Neural-network predictions for real and hypothetical materials (not calculations).

ML-HSE06 run on triclinic VO2F·H2O (P1, no. 1) finished: estimated band gap = 3.6 eV
ML-r2SCAN with hybrid band edges run on amorphous La0.6Ga0.4O0.91N0.39 on 4H-SiC (remark: a learned potential made the glass; this method failed a lab check) finished: electron barrier = -0.2 eV
ML-r2SCAN run on rhombohedral Sn6NiBa(10-17) (R-3m, no. 166) finished: surface energy = 0.5 J/m²
ML-r2SCAN+rVV10 run on trigonal Ag10Te (P-3, no. 147) finished: plasma frequency = 4.8 eV
ML-r2SCAN with HSE06's shift run on Ge6Se80Si6Te8 glass (remark: a learned potential made the glass; this method failed a lab check) finished: estimated Tauc gap = 1.4 eV
ML-r2SCAN run on crystalline PbWC2 gate on a-Al2O3 (remark: a learned potential made the glass; this method failed a lab check) finished: effective work function = 4.2 eV
ML-r2SCAN run on monoclinic Y4N2Te2O (C2/m, no. 12) finished: static permittivity = 18
ML-r2SCAN run on MgIn6Ga8 (R-3) finished: plasma frequency = 6.1 eV
ML-r2SCAN with HSE06 band edges run on ScGa2/Ge(111) stack (remark: this method failed a lab check) finished: electron barrier = 0.4 eV
ML-r2SCAN run on monoclinic PbPd2EuSeO (C2, no. 5) (remark: without LO-TO splitting) finished: top optical phonon = 415 cm⁻¹
ML-r2SCAN+rVV10 with HSE06 band edges run on AlP (P63mc), Mn on P's site (remark: further charges may be stable) finished: transition level above valence band (0/-1) = 1.1 eV
ML-r2SCAN+rVV10 run on CoAl(110)/CoSi2(110) interface (remark: this method failed a lab check) finished: work of separation = 3.9 J/m²
ML-r2SCAN+rVV10 run on cubic lanthanum oxide chloride(110) (F-43m, no. 216) finished: ionization potential = 5.7 eV
ML-r2SCAN run on monoclinic Bi3Se2S2(510) (C2/m, no. 12) finished: surface energy = 0.1 J/m²
ML-r2SCAN run on KNa3Ta2W2O12 (R-3m) finished: energy of formation = -2.6 eV per atom
ML-DD-RSH-CAM run on orthorhombic AlLa3O6 (Cmc2_1, no. 36), titanium replacing aluminum (remark: further charges may be stable) finished: transition level above valence band (+1/0) = 5.1 eV
ML-HSE06 run on orthorhombic Pd10Mg2H (Cmm2, no. 35) finished: estimated band gap = 0.0 eV
ML-r2SCAN with hybrid band edges run on a-Hf0.9Nd0.1O1.42N0.35 in contact with 4H-SiC (remark: a learned potential made the glass; this method failed a lab check; 4f levels left out) finished: electron barrier = 0.3 eV
ML-r2SCAN run on crystalline MoWC2 gate on a-ZrO2 (remark: a learned potential made the glass) finished: unrelaxed work of separation = 1.5 J/m²
ML-r2SCAN run on Ac8Pd9Se12 (I-42d), Pd and Se on each other's sites, charge: 0 finished: energy to exchange two nearby atoms = 2.5 eV
ML-r2SCAN+rVV10 run on monoclinic ZnHg2Se3(010) (Cc, no. 9) finished: ionization potential = 5.7 eV
ML-r2SCAN run on MoY on amorphous Al2O3 (remark: a learned potential made the glass; this method failed a lab check) finished: effective work function = 3.4 eV
ML-r2SCAN run on orthorhombic AuNiF (Pmmn, no. 59) finished: estimated band gap = 0.0 eV
ML-r2SCAN run on rhombohedral BiNaO2(0001) (R-3m, no. 166) finished: surface energy = 0.4 J/m²